Surrogate-model predictions for materials that may not exist (not first-principles results):

[ML-r²SCAN shifted to the HSE06 gap] trigonal SrInGaF6 (space group P312): optical birefringence at 589 nm = 0.0191
[ML-r²SCAN shifted to the HSE06 gap] trigonal RbLiTiF6 (space group P312): optical birefringence at 589 nm = 0.0082
[ML-r²SCAN+rVV10 shifted to the HSE06 gap] orthorhombic AlTaBr8 (space group Cmcm): optical birefringence at 589 nm = 0.135
[ML-r²SCAN+rVV10 shifted to the HSE06 gap] monoclinic CsScGeS4 (space group P2_1/m): optical birefringence at 589 nm = 0.150
[ML-r²SCAN+U+rVV10 shifted to the HSE06 gap] tetragonal Rb2VI2Br4 (space group I4/mmm): optical birefringence at 589 nm = 0.45
[ML-r²SCAN+U shifted to the HSE06 gap] triclinic Ba2Na3V2CrO11 (space group P1): optical birefringence at 589 nm = 0.072
[ML-r²SCAN+rVV10 shifted to the HSE06 gap] C26H22Ag2F14O4Te2 (space group P-1): optical birefringence at 589 nm = 0.27
[ML-r²SCAN+rVV10 shifted to the HSE06 gap] trigonal Ba2SrTe3 (space group P-3m1): optical birefringence at 589 nm = 0.0080
[ML-r²SCAN+U shifted to the HSE06 gap] LiAg2FeV2O8 (space group P-3): optical birefringence at 589 nm = 0.037
[ML-r²SCAN+rVV10 shifted to the HSE06 gap] tetragonal CsLiHgTe2 (space group I-4m2): optical birefringence at 589 nm = 0.132
[ML-r²SCAN+rVV10 shifted to the HSE06 gap] orthorhombic Na4AuF3 (space group Cmmm): optical birefringence at 589 nm = 0.36
[ML-r²SCAN shifted to the HSE06 gap] LiOsF5 (space group P-1): optical birefringence at 589 nm = 0.127
[ML-r²SCAN+rVV10 shifted to the HSE06 gap] PdC10N2H10Br4 (space group C2/m): optical birefringence at 589 nm = 0.76
[ML-r²SCAN+rVV10 shifted to the HSE06 gap] triclinic C5H5ClN4 (space group P1): optical birefringence at 589 nm = 0.49
[ML-r²SCAN+rVV10 shifted to the HSE06 gap] monoclinic InAsS3 (space group C2/m): optical birefringence at 589 nm = 0.57
[an ML model of an independent-particle absorption spectrum (r²SCAN+rVV10, shifted to HSE06's gap)] NaLu2S6 (space group P21/c): optical birefringence at 589 nm = 0.48
[ML-r²SCAN shifted to the HSE06 gap] monoclinic Fr3HgW2Se6 (space group C2/m): optical birefringence at 589 nm = 0.59
[ML-r²SCAN shifted to the HSE06 gap] monoclinic ordered BaSr0.5Ca1.5Hf2O7 (space group Pm): optical birefringence at 589 nm = 0.0156
[ML-r²SCAN shifted to the HSE06 gap] orthorhombic ZnTiO3 (zinc metatitanate) (space group Cmc2_1): optical birefringence at 589 nm = 0.112
[ML-r²SCAN+U shifted to the HSE06 gap] CrV(P2O7)2 (space group P1): optical birefringence at 589 nm = 0.46
[ML-r²SCAN shifted to the HSE06 gap] tetragonal Ra2MnSe2F2 (space group P-4m2): optical birefringence at 589 nm = 0.104
[ML-r²SCAN shifted to the HSE06 gap] Y6N3S4Br (space group Pnma): optical birefringence at 589 nm = 0.051
[ML-r²SCAN+rVV10 shifted to the HSE06 gap] rhombohedral LaTa3SeBr2Cl8 (space group R-3c): optical birefringence at 589 nm = 0.32
[ML-r²SCAN shifted to the HSE06 gap] triclinic Cd6AsP3F2 (space group P1): optical birefringence at 589 nm = 0.47
[ML-r²SCAN+U shifted to the HSE06 gap] monoclinic KPbFeSF6 (space group C2/m): optical birefringence at 589 nm = 0.183
[ML-r²SCAN+U shifted to the HSE06 gap] triclinic Rb3VNiOs6Cl21 (space group P1): optical birefringence at 589 nm = 0.29
[ML-r²SCAN+rVV10 shifted to the HSE06 gap] monoclinic CuSeBr2 (space group P2_1/m): optical birefringence at 589 nm = 1.00
[ML-r²SCAN+U shifted to the HSE06 gap] monoclinic Ho2NiAlO6 (space group P2_1/c): optical birefringence at 589 nm = 0.28
[ML-r²SCAN+rVV10 shifted to the HSE06 gap] K4Os2OBr10 (space group I4/mmm): optical birefringence at 589 nm = 1.54
[ML-r²SCAN+U shifted to the HSE06 gap] monoclinic YbTlVSO8 (space group C2/m): optical birefringence at 589 nm = 0.142
[ML-r²SCAN shifted to the HSE06 gap] Cs6MnNiF10 (space group P4/mbm): optical birefringence at 589 nm = 0.0034
[ML-r²SCAN shifted to the HSE06 gap] orthorhombic Al2GeS4 (space group Cccm): optical birefringence at 589 nm = 0.195